Every entry in this file is a machine-learned estimate of what the listed functional would return, not a calculated or measured result. Some random noise has been added.

The predicted segregation energy for the Ti interstitial at the interface between a-La₀.₈Si₀.₂O₁.₆ and Si(100) (remark: an idealized interface; a learned potential made the glass), using ML-predicted r2SCAN, is 0.84 eV.
The best-site segregation energy obtained with ML-predicted r2SCAN for the Mg-on-Si substitution at the junction of ZrNi₂Ga and SiGe(100) (remark: an idealized interface) is -1.57 eV.
[ML-predicted r2SCAN] The bulk-to-interface segregation energy for an extra Nb atom between lattice sites located at the Si(111)/Y₃Ge₅ boundary (remark: an idealized interface) is -0.43 eV.
Note that the ML-predicted r2SCAN interface segregation energy (referenced to the dopant inside the semiconductor, negative if the best interface site attracts it) for a substitutional Ge atom at the VCoSi/Si(111) interface (remark: an idealized interface) is 0.45 eV.
In the ML-predicted r2SCAN description of one Hf atom in an interstitial position where AuSn meets Si(100) (remark: an idealized interface), the segregation energy (negative when the best interface site is more stable than a site inside the semiconductor) is about -2.5 eV.
In this work, the interface segregation energy (referenced to the dopant inside the semiconductor, negative if the best interface site attracts it) for a single S interstitial at the interface that Si(110) forms with Pb (remark: an idealized interface) at the ML-predicted r2SCAN level is -3.2 eV.
According to ML-predicted r2SCAN, the dopant segregation energy (best interface site relative to the semiconductor interior, negative if the interface is preferred) for Ga at a site normally held by Si at an interface site in the Pt₅Ga₃/SiGe(110) stack (remark: an idealized interface) equals -0.16 eV.
ML-predicted r2SCAN predicts the dopant segregation energy for Bi occupying one Si site at the boundary between Si(100) and a film of ErAs (remark: an idealized interface) to be -2.3 eV.
Here the best-site segregation energy (interface minus semiconductor interior) for substitutional As located at the Si(100)/CuTe boundary (remark: an idealized interface) is given by ML-predicted r2SCAN as -0.26 eV.
The entry for the vanadium interstitial sitting between the YH₂ film and the Si(100) surface (remark: an idealized interface) records the ML-predicted r2SCAN dopant segregation energy (best interface site relative to the semiconductor interior, negative if the interface is preferred) as -0.3 eV.
Property: dopant segregation energy (positive if the dopant prefers the semiconductor interior to every interface site); system: the S_Ge substitutional defect placed at the Ir₂Si-on-Ge(111) interface (remark: an idealized interface); ML-predicted r2SCAN value: -2.1 eV.
The short answer is that the ML-predicted r2SCAN best-site segregation energy for substitutional Bi on the Si site at the Ru₂Si (Co2Si type)/SiGe(110) interface (remark: an idealized interface) is -1.4 eV.
For an interstitial Au atom at the boundary between Si(100) and a film of a-La₀.₈Si₀.₂O₁.₆ (remark: an idealized interface; a learned potential made the glass), ML-predicted r2SCAN gives the dopant segregation energy as about -0.86 eV.
The best-site segregation energy (interface minus semiconductor interior) obtained with ML-predicted r2SCAN for Zn at an interstitial site at an interface site in the ScRu/Ge(100) stack (remark: an idealized interface) is about -2.56 eV.
